Values estimated by a neural network for possibly hypothetical materials.

ML-HSE06 + SOC gives the Hg0.1875Mg0.8125S0.4375Se0.1875Te0.375–Hg0.6875Zn0.3125S0.375Te0.625 heterointerface grown on Zn0.1875Cd0.8125Te(001) (remark: this method failed a lab check) a valence band offset ΔEv (positive if lower in Hg0.6875Zn0.3125S0.375Te0.625) of -0.70 eV.

ML-HSE06 + SOC predicts that the InxGa1−xSb (x = 0.5)–InP heterointerface grown on InP0.125Sb0.875(001) (remark: this method failed a lab check) has a valence band offset ΔEv (positive if lower in InP) of 0.51 eV.